Estimated by a model fitted to DFT

{"formula": "monoclinic hafnia", "case": "nitrogen–vacancy complex (Nᵢ–V_Hf)", "xc": "estimated DFT-HSE06", "remark": "shallow levels aren't counted", "(3+/+) charge transition level above the VBM [eV]": 0.93}
{"formula": "cubic Y2O3", "sg": "Ia-3", "case": "Ba on Y's site next to Na on Y's site", "xc": "ML-predicted DFT-HSE06", "remark": "shallow levels aren't counted", "(-/2-) charge transition level above the VBM [eV]": 1.52}
{"formula": "alpha-aluminum oxide", "case": "manganese–aluminum complex (Mnᵢ–Al_O)", "xc": "estimated DFT-HSE06", "remark": "shallow levels aren't counted", "(-/2-) charge transition level above the VBM [eV]": 7.61}
{"formula": "α-tin monoxide", "sg": "P4/nmm", "case": "vacancy–cadmium complex (V_Sn–Cd_Sn)", "xc": "ML-estimated DFT-HSE06", "remark": "shallow levels aren't counted", "(-/2-) charge transition level above the VBM [eV]": 0.23}